1. Ni3B (010) [Pnma]/SrMg2Sb2 (10-11) [P-3m1], lattice match 2: ML-r2SCAN+rVV10 with HSE06 band edges (remark: this method failed a lab check) electron injection barrier 0.54 eV
2. Cr (110)–KTaO3 (110) interface: ML-r2SCAN+rVV10 with HSE06 band edges electron injection barrier -0.35 eV